Machine-learning estimates, not calculations

* TiN(001) on CaMoO4(112) (scheelite structure): surrogate r²SCAN+rVV10 (remark: this method failed a lab check: a work of adhesion's change between two substrates) interfacial cleavage energy 0.83 J m⁻²
* cubic HfC (100)/orthorhombic Ag₂GeO₃ (001) interface: surrogate r²SCAN+rVV10 (remark: this method failed a lab check: work of separation) work of separation (WoS) 2.06 J m⁻²
* rock-salt NbN (100)/rhombohedral KLaS₂ (0001) interface: surrogate r²SCAN+rVV10 (remark: this method failed a lab check: work of separation) work of separation (WoS) 0.27 J m⁻²
* cubic PtSn₂ (111)/hexagonal CdS (0001)B interface: surrogate r²SCAN+rVV10 (remark: this method failed a lab check: work of separation) work of separation (WoS) 0.82 J m⁻²
* hexagonal MnSb (10-10)/cubic RbH (110) interface: surrogate r²SCAN+rVV10 (remark: this method failed a lab check: work of separation) work of separation (WoS) 0.77 J m⁻²
* body-centered tetragonal Pa (110)/cubic SrMg (110) interface: surrogate r²SCAN+rVV10 work of separation (WoS) 1.79 J m⁻²
* orthorhombic Ag₃Sn (021)/orthorhombic Pd₂B (010) interface: surrogate r²SCAN+rVV10 work of separation (WoS) 2.56 J m⁻²
* trigonal Sb₂Te (0001)/cubic Mg₂Ge (111) interface: surrogate r²SCAN+rVV10 (remark: this method failed a lab check: work of separation) work of separation (WoS) 0.72 J m⁻²
* orthorhombic BaCu₂S₂ (001)/orthorhombic CaCl₂ (110) interface: surrogate r²SCAN+rVV10 work of separation (WoS) 0.84 J m⁻²
* orthorhombic Y₃Ge₄ (001)/hexagonal NbSe₂ (0001) interface: surrogate r²SCAN+rVV10 work of separation (WoS) 1.46 J m⁻²
* B2 NdZn (111)/tetragonal FePt (001) interface: surrogate r²SCAN+rVV10 work of separation (WoS) 3.73 J m⁻²
* hexagonal WN (10-10)/orthorhombic Bi₂TeO₅ (100) interface: surrogate r²SCAN+rVV10 (remark: this method failed a lab check: work of separation) work of separation (WoS) 0.7 J m⁻²
* cubic Laves phase YRh₂ (100)/cubic YIr₂ (100) interface: surrogate r²SCAN+rVV10 work of separation (WoS) 5.02 J m⁻²
* tetragonal TiAl₃ (001)/cubic ZnS (100) interface: surrogate r²SCAN+rVV10 (remark: this method failed a lab check: work of separation) work of separation (WoS) 2.11 J m⁻²
* I4/mmm Bi2O2Te(101) on P-3m1 Nd2O3(0001): surrogate r²SCAN+rVV10 work of separation (WoS) 0.54 J m⁻²
* monoclinic MoO₂ (010)/face-centered cubic Au (100) interface: surrogate r²SCAN+rVV10 work of separation (WoS) 0.65 J m⁻²
* body-centered cubic Mo (100)/trigonal Ge₂Sb₂Te₅ (0001) interface: surrogate r²SCAN+rVV10 (remark: this method failed a lab check: work of separation) work of separation (WoS) 2.69 J m⁻²
* tetragonal Y₂BiO₂ (101)/C49 ZrSi₂ (001) interface: surrogate r²SCAN+rVV10 work of separation (WoS) 1.29 J m⁻²
* Be(0001) on WB(110) (α-MoB structure): surrogate r²SCAN+rVV10 (remark: this method has passed no lab check, and failed one on pairs that react) interfacial cleavage energy 3.22 J m⁻²
* rhombohedral RbLaSe₂ (10-14)/skutterudite CoSb₃ (110) interface: surrogate r²SCAN+rVV10 work of separation (WoS) 0.77 J m⁻²
* orthorhombic ScAlN₂ (100) [wurtzite (11-20)]/monoclinic HfZrO₄ (10-2) [ferroelectric hafnia (210)] interface: surrogate r²SCAN+rVV10 work of separation (WoS) 2.04 J m⁻²
* orthorhombic GdScO₃ (100)/orthorhombic LaRhO₃ (001) interface: surrogate r²SCAN+rVV10 work of separation (WoS) 3.04 J m⁻²
* cubic NiAl (110)/orthorhombic HfSi₂ (010) interface: surrogate r²SCAN+rVV10 work of separation (WoS) 3.3 J m⁻²
* R-3m HgIn(10-14) on Fm-3m ZrO2(111): surrogate r²SCAN+rVV10 (remark: this method failed a lab check: work of separation) work of separation (WoS) 0.58 J m⁻²